Surrogate-model predictions for known or invented materials (not first-principles results):

Calculations on Pu and B on each other's sites in PuOsB4 (Pbam, No. 55) (charge: 0) with ML-r2SCAN yield a close anti-site pair energy of 7.55 eV. With ML-r²SCAN+rVV10, we obtain for Pt and Ru on each other's sites in PtRu2 (P-3m1) (charge: 0) a close anti-site pair energy of 0.27 eV. With ML-r²SCAN+rVV10, we obtain for Y and Te on each other's sites in YTe (Fm-3m) (charge: 0) a close anti-site pair energy of 6.35 eV. With ML-r2SCAN, we obtain for Ba and Au on each other's sites in Ba5Au2N2 (C2/m) (charge: 0) a close anti-site pair energy of 2.26 eV. Calculations on Al and Cr on each other's sites in CrAl4 (I4/m, No. 87) (charge: 0) with ML-r2SCAN yield a close anti-site pair energy of 1.01 eV. Calculations on Cl and F on each other's sites in LaCl2F (I4/m, No. 87) (charge: 0) with ML-r2SCAN yield a close anti-site pair energy of 2.30 eV. Calculations on Rh and Bi on each other's sites in RhBi4Te (C2/c, No. 15) (charge: 0) with ML-r2SCAN yield a close anti-site pair energy of 2.35 eV. Calculations on Ti and Hf on each other's sites in Hf2TiO6 (P-1) (charge: 0) with ML-r2SCAN yield a close anti-site pair energy of 0.08 eV. Calculations on N and C on each other's sites in C5H13N3O3 (P-1) (charge: 0) with ML-r2SCAN yield a close anti-site pair energy of 0.73 eV. With ML-r2SCAN, we obtain for Zn and Sr on each other's sites in BaSr3Zn2 (P4mm, No. 99) (charge: 0) a close anti-site pair energy of 1.64 eV. With ML-r2SCAN, we obtain for Ru and La on each other's sites in LaRu2 (P63/mmc, No. 194) (charge: 0) a close anti-site pair energy of 3.24 eV. With ML-r²SCAN+rVV10, we obtain for Hf and S on each other's sites in kappa-phase Hf9V4S (charge: 0) a close anti-site pair energy of 2.95 eV.